Estimates for ideal, clean interfaces

## I4/mmm Gd2BiO2(103)/P-3m1 Mg3Sb2(0001)
surrogate r²SCAN+rVV10 results
remark: this method failed a lab check: work of separation
work of separation (WoS): 1.1 J/m2